# Surrogate-model predictions for real and hypothetical materials (not simulated directly)

With ML-DFT-r2SCAN, we obtain for a (01-15) slab of Li2Cu3Ga (R-3m) a surface energy σ of 1.20 J m⁻².
With ML-DFT-r2SCAN, we obtain for Ag at infinite dilution in cobalt (Co) (I-43m) a solution enthalpy referenced to the pure solute element of 1.56 eV.
With ML-DFT-r2SCAN, we obtain for Sb at infinite dilution in tantalum (Ta) (Im-3m) a solution enthalpy referenced to the pure solute element of -0.46 eV.
With ML-DFT-r2SCAN, we obtain for Sc9Co4Ga2Si (P4/mmm) a rigidity modulus of 54 GPa.
Calculations on bilayer TiTeS with ML-r2SCAN+rVV10 (remark: this method failed a lab check) yield an ideal work of separation of 0.319 J m⁻².
With ML-DFT-r2SCAN, we obtain for ErHf3CoB5 (Pbam) a bulk resistivity at room temperature of 55 μΩ·cm.
With ML-DFT-r2SCAN, we obtain for CaY4SiNi3Ag (C2/m) a Drude plasma frequency of 2.44 eV.
Calculations on NaSr7Zn8O16 (I4/mmm) with ML-r2SCAN+U yield a predicted band-gap energy of 0.00 eV.
Calculations on Pb3GeSe4 (Pm-3m) with ML-r2SCAN+rVV10 yield a Drude plasma frequency of 0.92 eV.
Calculations on Ge at infinite dilution in bismuth (Bi) (R-3m) with ML-r2SCAN+rVV10 yield a solution enthalpy referenced to the pure solute element of 0.67 eV.
Calculations on an orthorhombic ZrGe(001)/cubic Cu3TaSe4(110) stack with ML-r2SCAN+rVV10 (remark: this method failed a lab check) yield a work of separation W_sep of 1.21 J m⁻².
Calculations on a-AlMgScOxNy (Al:Mg:Sc = 55:38:7, O:N = 86:14) with an ML model of a learned potential yield a ρ_mass of 2.96 g/cm3.